Machine-learning estimates, not calculations

alpha-quartz silica, oxygen–iron complex (O$_\text{i}$–Fe$_\text{i}$); ML-estimated HSE06 (remark: shallow levels aren't counted); (0/-1) acceptor level above the valence band: 4.67 eV